Approximate values from a learned model for materials that may not exist

Calculations on Rh7Pd12 (space group P-1) with ML-DFT (r2SCAN) yield a K of 202 GPa.
With ML-DFT (r2SCAN), we obtain for Sc6As4P3 (space group C2/m) a K of 86 GPa.